Estimates for ideal, clean interfaces

Within surrogate r2SCAN+rVV10, β-Ta$_{2}$N(10$\bar{1}$0) on hexagonal AlN(10$\bar{1}$0) (remark: this method failed a lab check: work of separation) is found to have a work of separation per unit area of 2.74 J m⁻².
Within surrogate r2SCAN+rVV10, R-3m NaTmS2(0001) on R-3m YOF(0001) is found to have a work of separation per unit area of 0.4 J m⁻².
Within surrogate r2SCAN+rVV10, tetragonal Mo$_{2}$B(101) on cubic TaC(100) is found to have a work of separation per unit area of 3.45 J m⁻².
Pm-3m TiRu(110) on Fm-3m PbSe(100) was studied in surrogate r2SCAN+rVV10 (remark: this method failed a lab check: work of separation), where its work of separation per unit area equals 2.29 J m⁻².
P21/m ZrSe3(001) on Fm-3m Cs2ZrCl6(110) was studied in surrogate r2SCAN+rVV10, where its work of separation per unit area equals 0.19 J m⁻².
Within surrogate r2SCAN+rVV10, tetragonal HfH$_{2}$(101) on tetragonal ZrO$_{2}$(001) (remark: this method failed a lab check: work of separation) is found to have a work of separation per unit area of 1.75 J m⁻².
Within surrogate r2SCAN+rVV10, cubic Ca(110) on cubic ScAl$_{3}$(110) is found to have a work of separation per unit area of 1.85 J m⁻².
Within surrogate r2SCAN+rVV10, SiC(110) [F$\bar{4}$3m] on rhombohedral Ga$_{2}$O$_{3}$(01$\bar{1}$2) is found to have a work of separation per unit area of 2.79 J m⁻².
cubic ZnSe(110) on fluorite CaF$_{2}$(110) was studied in surrogate r2SCAN+rVV10, where its work of separation per unit area equals 0.69 J m⁻².
rhombohedral RbDyS$_{2}$(0001) on orthorhombic BaZnOS(011) was studied in surrogate r2SCAN+rVV10, where its work of separation per unit area equals 0.7 J m⁻².
the ZrO$_{2}$(110) (polar orthorhombic hafnia structure)–Pt(111) interface was studied in surrogate r2SCAN+rVV10 (remark: this method failed a lab check: a work of adhesion's change between two substrates), where its interface separation energy equals 1.65 J m⁻².
Within surrogate r2SCAN+rVV10, Fm-3m Cu(100) on Pmmn Cu3Ge(001) is found to have a work of separation per unit area of 2.94 J m⁻².
cubic LuRh$_{2}$(110) on orthorhombic Pd$_{2}$B(101) was studied in surrogate r2SCAN+rVV10, where its work of separation per unit area equals 3.68 J m⁻².
Within surrogate r2SCAN+rVV10, R3m MoS2(0001) on P212121 BaSiO3(001) is found to have a work of separation per unit area of 0.34 J m⁻².
Fm-3m Ca(111) on P4132 Mo3Al2C(110) was studied in surrogate r2SCAN+rVV10, where its work of separation per unit area equals 2.34 J m⁻².
tetragonal Mo$_{5}$Ge$_{3}$(101) on rhombohedral BiAlO$_{3}$(11$\bar{2}$0) was studied in surrogate r2SCAN+rVV10 (remark: this method failed a lab check: work of separation), where its work of separation per unit area equals 2.6 J m⁻².
Pm-3m YMg(110) on Fm-3m Ni(111) was studied in surrogate r2SCAN+rVV10, where its work of separation per unit area equals 3.63 J m⁻².
monoclinic Ti$_{8}$Se$_{3}$(001) on rhombohedral InF$_{3}$(11$\bar{2}$0) was studied in surrogate r2SCAN+rVV10 (remark: this method failed a lab check: work of separation), where its work of separation per unit area equals 2.8 J m⁻².
tetragonal YB$_{4}$(100) on cubic BaSnO$_{3}$(100) was studied in surrogate r2SCAN+rVV10 (remark: this method failed a lab check: work of separation), where its work of separation per unit area equals 3.27 J m⁻².
Ga(010) on Y2Si2O7(111) (thortveitite structure) was studied in surrogate r2SCAN+rVV10 (remark: this method failed a lab check: a work of adhesion's change between two substrates), where its interface separation energy equals 0.62 J m⁻².
tetragonal LaCuOS(102) on tetragonal BaWO$_{4}$(001) was studied in surrogate r2SCAN+rVV10, where its work of separation per unit area equals 0.75 J m⁻².
cubic BaTe(100) on cubic SrN$_{2}$O$_{6}$(100) was studied in surrogate r2SCAN+rVV10, where its work of separation per unit area equals 0.3 J m⁻².
Within surrogate r2SCAN+rVV10, cubic HoTl(110) on L12 NbRh$_{3}$(100) is found to have a work of separation per unit area of 3.92 J m⁻².
L12 Ni$_{3}$Si(111) on CrB-type TaB(001) was studied in surrogate r2SCAN+rVV10, where its work of separation per unit area equals 4.55 J m⁻².